Properties predicted by machine learning for materials that may not exist.

Within ML-r²SCAN, Sc7Ti2Se2 [Imm2] is found to have a Q_LSP (−ε′/ε″) at 633 nm of 0.03. Within ML-r²SCAN+rVV10, Bi3SbS3 [P21/m] is found to have an elastic tensor component C66 of 19.5 GPa. Within ML-HSE06 + spin-orbit coupling, InAs0.75Sb0.25/In0.75Ga0.25As on GaSb(110) is found to have an estimated bandgap of InAs₀.₇₅Sb₀.₂₅ of 0.101 eV. Within ML-r²SCAN, Sn₂CoPt₇Sb₂ [I4/mmm, #139] is found to have an avg. Im ε_inter for λ from 800 to 2500 nm of 47.7. Within ML-r²SCAN, W₂Sm [P6₃/mmc, #194] is found to have a cell volume per atom of 20.4 Å^3/atom. ZrTh₅Sb₄ [I4/m, #87] was studied in ML-r²SCAN+rVV10, where its volumetric mass density equals 9.6 g/cm³. Ca4Pt2Cu [R-3m] was studied in ML-r²SCAN, where its imaginary dielectric function ε2 (interband only) at 1.25 eV equals 24.2. NbLi₂CsSe₄ [Ama2, #40] was studied in ML-r²SCAN+rVV10 shifted to the HSE06 gap, where its estimated absorption onset relative to the band gap equals 0.141 eV. RhF [P1, #1] was studied in ML-r²SCAN, where its E_coh equals 4.20 eV/atom. Sc₂RaF₈ [C2/m, #12] (absolute temperature 300 K) was studied in ML-r²SCAN, where its phonon thermal conductivity for a grain size of 100 nm equals 2.40 W m⁻¹ K⁻¹. Within ML-r²SCAN shifted to the HSE06 gap + spin-orbit coupling, ScAc₂AgS₅ [Cmc2₁, #36] is found to have an index of refraction along c at a wavelength of 589 nm of 2.86. Within ML-r²SCAN, ZnAgYF₆ [P3̄1c, #163] is found to have a valence-band density-of-states effective mass of 18.3 m_e.